Surrogate-model predictions

{"formula": "β-Ga2O3", "sg": "C2/m", "case": "Mo on Ga's site next to S on O's site", "xc": "surrogate HSE06", "remark": "shallow levels aren't counted", "transition level above valence band (+6/+5) [eV]": 0.48}